Properties predicted by machine learning (not calculations).

With ML-DFT-r2SCAN, we obtain for a neutral S vacancy in Ca2Zr5S12 (P-1) (S-rich) a defect formation enthalpy ΔH_f of 3.6 eV.

With ML-r2SCAN+U+rVV10, we obtain for NiAl2TiO6 (R3) an estimated E_gap of 3.4 eV.

With ML-HSE06 on a learned potential's paths, we obtain for Cu interstitial migration in CuMgO2 (C2/m) (ion charge: 2, path: the easiest) a migration barrier of 0.5 eV.

Calculations on Bi incorporated on the F sublattice in SrMgZnF6 (P-31c) with ML-DFT-HSE06 (remark: further charges may be stable) yield a transition level ε(0/1+) measured from the VBM of 4.1 eV.

With ML-DFT-HSE06, we obtain for Lu2Sc2MoWSeO13 (Cmmm) a high-frequency relative permittivity of 4.8.

Calculations on a-(Ta2O5)0.7(Bi2O3)0.3 with ML-r2SCAN+rVV10 (remark: a learned potential made the glass) yield an E-modulus of 76 GPa.

Calculations on a-Si0.56B0.28Ba0.16O0.7N0.67 with ML-r2SCAN+rVV10 (remark: a learned potential made the glass) yield a density of 3.1 g cm⁻³.

Calculations on Nb2Ni6B (Fm-3m) with ML-DFT-r2SCAN yield a plasma frequency ω_p of 3.2 eV.

With ML-DFT-r2SCAN, we obtain for MoZn13 (C2/m) a bulk modulus B_0 of 101 GPa.

Calculations on the neutral La vacancy in MnPLa4 (Pnma) (La-rich regime) with ML-r2SCAN+U yield a defect formation enthalpy ΔH_f of 1.6 eV.

Calculations on In0.625Al0.25Ga0.125As/In0.6875Ga0.3125As0.375P0.625 on GaAs(001) with ML-HSE06 + spin-orbit coupling (remark: this method failed a lab check) yield a VBO (In0.625Al0.25Ga0.125As relative to In0.6875Ga0.3125As0.375P0.625) of 0.2 eV.

Calculations on the La2ZrO5 (010) surface (Pnma) (from the bulk band edges) with ML-DFT-r2SCAN yield a VBM depth below vacuum of 5.2 eV.

Calculations on Fe6Al2C (P4/mmm) with ML-DFT-r2SCAN yield a shear modulus μ of 74 GPa.

Calculations on a solid solution of zirconium in tantalum at a temperature of 550 K with ML-DFT-r2SCAN yield a segregation free energy at grain boundaries (ΔF_seg) of -0.5 eV.

Calculations on ScTaTc2C4 (P63mc) with ML-DFT-PBEsol yield a shear modulus μ of 182 GPa.

Calculations on a neutral Zn vacancy in Sc2ZnRhO6 (P21/c) (Zn-rich) with ML-DFT-r2SCAN yield a defect formation enthalpy ΔH_f of 3.8 eV.